Estimates, from a fitted model

# ML-estimated band gap [electron-volts]; ML-estimated bulk modulus [GPa]; ML-estimated heat conductivity [W/mK]; ML-estimated melting point [K]; ML-estimated rigidity [GPa]
Cu2Sn0.54Si0.46S3: 1.46, 77, 1.60, 1154, 29.8
CuBiCl2O: 1.72, 51, 0.79, 844, 21.3
K2Ga2Se5: 2.16, 21, 1.06, 898, 11.1
K5Hf6HgO2F27: 6.34, 57, 1.06, 996, 22.0
Tl5PO5: 2.54, 23, 0.98, 781, 9.3
Ru0.98Co0.02Ge2: 0.33, 170, 4.62, 1473, 93
R-3m InGeTe: 0.71, 32, 5.3, 932, 18.0
Cs2Ti3CdTe8: 0.38, 19, 0.440, 1109, 10.8
SnCI2.71Br0.29N2F5: 2.63, 11, 0.92, 425, 5.2
SrCu2Se2: 2.00, 59, 1.29, 1418, 23.8
Cs2SmCrCoS5: 1.40, 34, 0.88, 1442, 18.8
BN0.9O0.1: 5.38, 130, 58, 1615, 108
Cs2SeBr6: 2.19, 14, 0.498, 899, 7.1
LaHSO5: 7.10, 75, 2.47, 1173, 32.3
P21/c Eu1.98Yb0.02SiO4: 2.49, 100, 2.86, 1901, 46.7
Cmcm Cs0.9Rb0.1CuZrS3: 1.42, 41, 0.91, 1372, 24.1